Estimates, from a fitted model

# ML-estimated shear modulus [gigapascals]; ML-estimated heat of formation [eV/atom]; ML-estimated volume per atom [Å³/atom]; ML-estimated coefficient of linear thermal expansion [×10⁻⁶ K⁻¹]; ML-estimated bulk modulus K [GPa]
C2CaO6Zn = 44 -2.1 10.60 13.5 98
MgSeO4 = 46 -1.7 12.03 12.5 62
Fe2.4Ni0.6Pd = 55 -0.08 12.89 12.5 149
Ba5Cl4P2 = 16 -2.2 35.3 19.5 27.9
SiMo5As2 = 110 -0.31 14.99 7.9 234
Al3C3La2Nb4 = 80 -0.54 17.01 7.6 135
O4RuTa = 100 -2.2 11.03 4.2 254
CdH4O6Se = 14 -1.1 10.98 19.3 32.7
GeRh2SbZr2 = 73 -1.0 18.06 8.9 156
Cd2GeH2O5 = 23 -1.5 12.08 7.9 68
CaCrMnO5 = 44 -2.4 12.38 10.4 81
hexagonal C3Rh7Sn4 (space group P6_3/m) = 66 -0.25 14.46 9.3 172
CN2Si = 130 -0.39 9.81 5.4 178
hexagonal Ti3GeC1.8Sn0.2 (space group P6_3/mmc) = 120 -0.9 12.85 8.7 176
Zr2Al0.9Ga0.1N = 100 -1.2 16.05 8.0 152
Ba0.1Ca0.9FeSi2O6 = 57 -3.0 11.44 9.9 115
SmSbH8 = 15 -0.09 12.34 21.4 23.4
CaH3Li = 52 -0.59 9.83 23.3 43.1
Er2Ge2N7 = 90 -0.72 12.41 5.5 161
C3Sn = 120 0.73 11.49 4.7 162
Cd2Si = 33 0.02 21.9 16.2 63
FeNTb = 76 -1.1 14.36 9.3 145
MoSiZn = 100 -0.32 14.13 9.9 167
Pr0.2Y0.8 = 21 -0.07 33.1 10.6 37.7